# Neural-network predictions for materials that may not exist (not simulated directly)

According to ML-r²SCAN, BaNb3VO6 (P4mm, #99) has a vibrational free energy (100 K) of 59 meV/atom. At the ML-r²SCAN level, K3CrO4F (P-43m, #215) shows a vibrational free energy (100 K) of 50 meV/atom. At the ML-r²SCAN level, BiW2ZrO6 (R3, #146) shows a vibrational free energy (100 K) of 56 meV/atom. At the ML-r²SCAN level, Sc6Mn3Al16Pt3Rh7 (P-3) shows a vibrational free energy (100 K) of 36 meV/atom. At the ML-r²SCAN level, TiSn(PS4)2 (P21/m, #11) shows a vibrational free energy (100 K) of 44 meV/atom. At the ML-r2SCAN+rVV10 level, Li2CaBr4 (I4/mmm, #139) shows a vibrational free energy (100 K) of 20 meV/atom. According to ML-r²SCAN, RhBi3Te (P21/m) has a vibrational free energy (100 K) of 5 meV/atom. At the ML-r²SCAN level, Li2CS3 (C2/c, #15) shows a vibrational free energy (100 K) of 55 meV/atom. At the ML-r²SCAN level, ZrNi2Si3 (I4/mmm) shows a vibrational free energy (100 K) of 47 meV/atom. According to ML-r2SCAN+U, CoSO4 (Cmcm) has a vibrational free energy (100 K) of 91 meV/atom. According to ML-r2SCAN+U, ferrotapiolite (FeTa2O6) has a vibrational free energy (100 K) of 65 meV/atom. According to ML-r2SCAN+rVV10, Na3LaSm2Te6 (R-3m) has a vibrational free energy (100 K) of 10 meV/atom. At the ML-r2SCAN+U level, Ca2CeVIn2F12 (C2/c, #15) shows a vibrational free energy (100 K) of 37 meV/atom. At the ML-r2SCAN+U level, Cd14ZnNiO16 (Pm, #6) shows a vibrational free energy (100 K) of 44 meV/atom. At the ML-r2SCAN+rVV10 level, Al2Te3 (C2/m, #12) shows a vibrational free energy (100 K) of 23 meV/atom. At the ML-r²SCAN level, Sr2CaNd4Gd2O12 (P3c1, #158) shows a vibrational free energy (100 K) of 47 meV/atom.